# ML estimates for known or invented materials (not calculations)

formula  symmetry  system  theory  remark  result
Mo3NbAs4  Pm  -  ML-r2SCAN  -  bulk modulus B0 161 GPa
Sn8PdZn15O32  C2/m  neutral O vacancy, μ_O at the O-rich limit  ML-r2SCAN  -  formation energy E_f 3.6 eV
Si4H6N4O3Se2  P-1  -  ML-r2SCAN+rVV10  -  effective mass (holes) 3.0 m_0
Co2BaAs2  I4/mmm  -  ML-r2SCAN  -  plasma energy 3.6 eV
barium monoxide  Pm-3m  -  ML-r2SCAN  without LO-TO splitting  highest optical phonon frequency at Γ 125 cm^-1
RuMg2Br6  P-31m  (0001) slab  ML-r2SCAN  -  valence band maximum below the vacuum level 5.7 eV
HfYO3F  R-3m  -  ML-DD-r2SCANH with spin-orbit coupling  -  predicted electronic band gap 7.0 eV
ScZr2Ni4Si4  Immm  -  ML-r2SCAN  -  shear modulus of elasticity 110 GPa
C22H13IO2  P-1  -  ML-r2SCAN+rVV10  -  effective mass (holes) 7 m_0
Mn3Zr/HfO2 gate stack  -  -  ML-r2SCAN  a learned potential made the glass  unrelaxed work of separation 3.3 J m-2
LaGaxLu1−xO3 (x = 0.75)/SrSnO3, (001) orientation, at the in-plane lattice constant of AgSbO3  -  -  an ML model of a dielectric-dependent hybrid + SOC  this method failed a lab check  VBM of the first layer relative to the second layer 1.0 eV
Ho2MgSe4  Fd-3m  at 300 K  ML-r2SCAN+rVV10  -  isotopically pure lattice thermal conductivity 5 W/(m K)